Surrogate-model predictions

4H-SiC (space group P63mc), As on Si's site next to Sr on C's site; ML-predicted DFT-HSE06 (remark: shallow levels aren't counted); ε(+1/0) − Ev: 1.42 eV
fluorite CaF₂, sodium-sulfur pair (Na_{Ca}–S_{F}); surrogate DFT-HSE06 (remark: shallow levels aren't counted); ε(0/-1) − Ev: 4.37 eV
monoclinic ZrO₂, arsenic-beryllium pair (As_{O}–Be_{Zr}); estimated DFT-HSE06; binding energy of the complex for (As_{O}–Be_{Zr})••••• from As_{O}••••• + Be_{Zr}× (energy released on pairing): 5.01 eV
alpha-quartz SiO2 (space group P3221), Ca on Si's site next to interstitial Be; ML-predicted DFT-HSE06; binding energy of the complex for neutral pair from neutral constituents (energy released on pairing): 8.63 eV